Calculated results with some random noise added

formula & space group & system & theory & remark & result \\
\hline
wurtzite GaN & - & Ca on Ga's site next to Sn on Ga's site & approximate HSE06 & - & association energy for Ca_Ga(0) + Sn_Ga(+1) → Ca_Ga–Sn_Ga(+1) 0.71 eV \\
cubic GaAs & - & Be_Ga-Si_Ga pair & approximate HSE06 & - & charge-neutral pair binding energy 1.7 eV \\
polar orthorhombic HfO2 & - & one Ti atom in place of a host Hf atom as a nearest neighbour of one F atom in place of a host O atom & approximate HSE06 & - & binding energy (positive if they attract) (Fermi level at the conduction band's bottom) -0.31 eV \\
WSe2 & - & Br on interstitial sites in charge state +1, bulk 2H & approximate r2SCAN & - & energy barrier for diffusion (excluding formation) (within the (0 0 1) plane) 0.44 eV \\
cuprite Cu2O & - & N_O-V_Cu pair & approximate HSE06 & the host may rearrange around v_Cu(0) & neutral-state association energy 0.11 eV \\
monoclinic ZrO2 & - & complex of Nb in place of one Zr atom and an O vacancy & approximate HSE06 & - & ε(+3/+2) referenced to the valence band edge 3.6 eV \\
C & - & In_C–V_C pair with charge -2, diamond-cubic, unpaired electrons: 1 & approximate HSE06 & r2SCAN's barrier changed by -0.86 eV from the smaller supercell to the larger, so it may not be converged in the cell's size & activation energy for migration (in all three dimensions) 10.62 eV \\
diamond cubic Si & Fd-3m & Zn_Si-Cr_i pair & approximate HSE06 & - & binding energy (Fermi level at the valence band's top) 1.82 eV \\